Estimates from a network trained on simulations for materials that may not exist

When Ca2Dy6ScCrS14 [P3m1] is calculated with ML-r2SCAN and HSE06, the frequency of the most intense IR-active phonon is 209 cm⁻¹.
We ran ML-r2SCAN meta-GGA on rhombohedral BiMg2SbO6 [No. 146] and found that its frequency of the most intense IR-active phonon is 417 cm⁻¹.
When SrHgTeI3 [P21] is calculated with ML-r2SCAN+rVV10 and HSE06, the frequency of the most intense IR-active phonon is 108 cm⁻¹.
We ran ML-r2SCAN meta-GGA on trigonal Ba2H3F [No. 164] and found that its frequency of the most intense IR-active phonon is 409 cm⁻¹.
We ran ML-r2SCAN meta-GGA on orthorhombic SrGeV2O8 [No. 31] and found that its frequency of the most intense IR-active phonon is 745 cm⁻¹.
When MgPt3O6 [Cmmm] is calculated with ML-r2SCAN meta-GGA, the frequency of the most intense IR-active phonon is 610 cm⁻¹.
We ran ML-r2SCAN meta-GGA on CGeSi2 [I-42d] and found that its frequency of the most intense IR-active phonon is 690 cm⁻¹.
We ran ML-r2SCAN meta-GGA on SrSbPaO6 [P312] and found that its frequency of the most intense IR-active phonon is 427 cm⁻¹.
When triclinic La3Y5O12 [No. 1] is calculated with ML-r2SCAN meta-GGA, the frequency of the most intense IR-active phonon is 297 cm⁻¹.
When triclinic Ba(AsF6)F [No. 2] is calculated with ML-r2SCAN meta-GGA, the frequency of the most intense IR-active phonon is 663 cm⁻¹.
We ran ML-r2SCAN meta-GGA on orthorhombic TlNF4 [No. 71] and found that its frequency of the most intense IR-active phonon is 1094 cm⁻¹.
We ran ML-r2SCAN+rVV10 and r2SCAN on CaPbI4 [C2/m] and found that its frequency of the most intense IR-active phonon is 123 cm⁻¹.
When CaTa2O4 [Pbcm] is calculated with ML-r2SCAN meta-GGA, the frequency of the most intense IR-active phonon is 499 cm⁻¹.
When BaCa6Pd3O12 [C2] is calculated with ML-r2SCAN meta-GGA, the frequency of the most intense IR-active phonon is 501 cm⁻¹.
When rhombohedral CuB2O4 [No. 148] is calculated with ML-r2SCAN+U and HSE06, the frequency of the most intense IR-active phonon is 982 cm⁻¹.
When SnHgF6 [R-3] is calculated with ML-r2SCAN+U and HSE06, the frequency of the most intense IR-active phonon is 527 cm⁻¹.